Neural-network predictions for materials that may not exist (not first-principles results).

## BrClF$_2$Fr$_4$ (space group P2/m, #10)
ML-r²SCAN+rVV10 shifted to the HSE06 gap results
reciprocal dispersive power: 44.6

## B$_2$Br$_4$KNaO$_6$Zn$_4$ (space group P2$_1$, #4)
ML-r²SCAN shifted to the HSE06 gap results
reciprocal dispersive power: 40.8

## CoLaO$_3$ (space group Pm$\bar{3}$m, #221)
ML-r²SCAN shifted to the HSE06 gap results
reciprocal dispersive power: 10.1

## GeO$_3$S$_3$ (space group Pc, #7)
ML-r²SCAN+rVV10 shifted to the HSE06 gap results
reciprocal dispersive power: 16.7